{"formula": "two-layer Nb2AgSe4 slab", "xc": "ML-r2SCAN+rVV10", "remark": "this method failed a lab check", "work of separation W_sep [J m⁻²]": 0.413}
{"formula": "Ti2AlC/AlN (000-1) metal-semiconductor junction", "xc": "ML-r2SCAN with HSE06 band edges", "remark": "this method failed a lab check", "Schottky barrier Φn [eV]": 0.40}
{"formula": "trigonal Ag3I2Cl", "sg": "P3m1", "xc": "ML-DFT-HSE06", "estimated energy gap [eV]": 2.21}
{"formula": "triclinic RbKAuP", "sg": "P1", "xc": "ML-r2SCAN+rVV10", "estimated energy gap [eV]": 1.05}
{"formula": "germanium-phosphorus-tellurium-selenium glass (27 at.% Ge, 23 at.% P, 23 at.% Te and 27 at.% Se)", "xc": "ML-DFT-r2SCAN", "remark": "a learned potential made the glass", "low-frequency dielectric constant": 17.2}
{"formula": "orthorhombic Ag2ZnF4", "sg": "Pbam", "xc": "ML-r2SCAN+U", "effective mass of holes [mₑ]": 4.7}
{"formula": "monolayer BiOI on VN(100)", "xc": "ML-r2SCAN+rVV10 with HSE06 band edges", "remark": "this method failed a lab check", "Schottky barrier Φn [eV]": -0.51}
{"formula": "GaAs/MgS0.875Se0.0625Te0.0625 on GaAs0.5625P0.4375(001)", "xc": "ML-HSE06 + SOC", "remark": "this method failed a lab check", "ΔEc (MgS0.875Se0.0625Te0.0625 relative to GaAs) [eV]": 0.32}
{"formula": "PbZr0.75Sn0.25O3/BiIn0.5Y0.5O3 on Ba0.5Ca0.5HfO3(001)", "xc": "an ML model of a dielectric-dependent hybrid + SOC", "remark": "this method failed a lab check", "ΔEv (PbZr0.75Sn0.25O3 relative to BiIn0.5Y0.5O3) [eV]": -0.23}
{"formula": "triclinic TaMoTcS6", "sg": "P1", "case": "temperature: 300", "xc": "ML-r2SCAN+rVV10", "isotope-pure κph at room temperature, averaged over directions (BTE, r2SCAN) [W/(m·K)]": 45}
{"formula": "Mg24Ta8Si8O60 glass", "xc": "ML-DFT-r2SCAN", "remark": "a learned potential made the glass", "formation energy [eV atom⁻¹]": -2.94}
{"formula": "cubic Sc2GaSi", "sg": "Fm-3m", "xc": "ML-DFT-r2SCAN", "formation energy from the elements [eV atom⁻¹]": -0.58}
{"formula": "Sr0.5Pb0.5ZrO3/BaTi0.75Ge0.25O3 on PbHfO3(001)", "xc": "an ML model of a dielectric-dependent hybrid + SOC", "remark": "this method failed a lab check", "ΔEv (Sr0.5Pb0.5ZrO3 relative to BaTi0.75Ge0.25O3) [eV]": 0.57}
{"formula": "CaMoO4 (112) with an Ir (001) overlayer", "xc": "ML-r2SCAN+rVV10 with HSE06 band edges", "Schottky barrier Φn [eV]": 1.19}
{"formula": "amorphous Hf57Zr30Si13 oxide", "xc": "ML-DFT-r2SCAN", "remark": "a learned potential made the glass", "low-frequency dielectric constant": 18.0}
{"formula": "orthorhombic Zn7Bi14PdO30", "sg": "Pmmm", "xc": "ML-DFT-r2SCAN", "static dielectric constant κ": 39.3}